Throughout this document, values are a machine-learned model's estimates of what the named functional would produce, not calculations or measurements. Some random noise has been added.

Q: What is the surrogate DFT-HSE06 binding energy of the complex (energy cost of separating the pair) for neutral defects for the W(Si)–Ni(Si) pair in 4H-SiC (P6_3mc)? A: 1.5 eV.
Property: binding energy (> 0 is attractive) for neutral defects; system: the N-Pt pair (N_O–Pt_i) in rutile (TiO2); surrogate DFT-HSE06 value: 3.4 eV.
For the Ag-Co pair (Ag_{i}–Co_{i}) in m-HfO2, the pairing energy for neutral pair from neutral constituents (> 0 is attractive) at the surrogate DFT-HSE06 level of theory is 0.76 eV.
This section concerns B on In's site next to interstitial B in CuAu-I ordered InGaAs2 (P-4m2, an ordered alloy), whose binding energy (positive if they attract) (between neutral defects) in surrogate DFT-HSE06 is 2.01 eV.
If surrogate DFT-HSE06 is used for the complex formed by interstitial Cr and Na on the Si site in ZrSiO4 (I4_1/amd), the resulting Eb (neutral defects, positive if bound) is 9.0 eV.
Note on interstitial Cl next to interstitial Ru in Cu2O (Pn-3m): pair binding energy for neutral defects (positive = bound) with surrogate DFT-HSE06 is 2.3 eV.
The surrogate DFT-HSE06 prediction for the binding energy (positive if they attract) (between neutral defects) of the hafnium–silver complex (Hf$_{\mathrm{i}}$–Ag$_{\mathrm{i}}$) in C (Fd$\bar{3}$m, cubic) is 5.0 eV.
This section concerns Ba on Si's site next to interstitial Au in α-quartz SiO2 (P3221), whose binding energy (positive if they attract) (between neutral defects) in surrogate DFT-HSE06 is about 3.6 eV.
Based on surrogate DFT-HSE06, the binding energy (positive if they attract) (between neutral defects) for Al_i-Li_B in zincblende boron arsenide is estimated at 5.11 eV.
The association energy (positive means attraction) for neutral defects that surrogate DFT-HSE06 assigns to a Pdᵢ-Ni_{Zr} pair in monoclinic ZrO₂ is 5.13 eV.
